Learned estimates of DFT results for real and hypothetical materials (not simulated directly):

KBaYSi2O7 in P21/c, As on Si's site | ML-DFT-HSE06 (remark: further charges may be stable) | transition level ε(+/0) measured from the VBM 3.9 eV
hexagonal Ca$_{3}$Sc$_{7}$Al$_{17}$ in P$\bar{6}$m2 | ML-DFT-r2SCAN | Drude plasma frequency 2.8 eV
InSb2Se4 in R-3m, (10-14) surface | ML-r2SCAN+rVV10 | surface formation energy 0.3 J m-2
orthorhombic Rb$_{2}$BaS$_{4}$ in Pbca, (001) face | ML-r2SCAN+rVV10 | ionization potential (IP) 3.2 eV
cubic V$_{6}$Sn$_{2}$N in Fm$\bar{3}$m | ML-DFT-r2SCAN | B$_{0}$ 134 GPa
triclinic ZnHfTeO$_{6}$ in P$\bar{1}$ | ML-DFT-HSE06 | estimated energy gap 4.2 eV
BL Li$_{3}$TeO$_{3}$(OH) | ML-r2SCAN+rVV10 (remark: this method failed a lab check) | W$_{sep}$ 0.29 J m-2
orthorhombic TaNb$_{2}$I$_{3}$Br$_{6}$O$_{3}$ in Fmm2 | ML-r2SCAN+rVV10 (remark: without LO-TO splitting) | highest phonon wavenumber at q = 0 (without LO–TO splitting) 761 1/cm
orthorhombic Mg$_{4}$NbRh$_{4}$W in Cmmm | ML-DFT-r2SCAN | B$_{0}$ 127 GPa
monoclinic Ta$_{2}$Te$_{5}$ in P2$_{1}$/m, (111) face | ML-r2SCAN+rVV10 | workfunction 4.9 eV
Ti$_{3}$C$_{2}$Cl$_{2}$ contact to phosphorene monolayer | ML-r2SCAN+rVV10 | unrelaxed work of separation W$_{sep}$ 0.3 J m-2
orthorhombic K$_{4}$In$_{3}$AlSi$_{2}$As$_{8}$ in P2$_{1}$2$_{1}$2 | ML-r2SCAN+rVV10, quasi-harmonic to first order | α$_{V}$/3 at 300 K (r2SCAN) 15 ppm/°C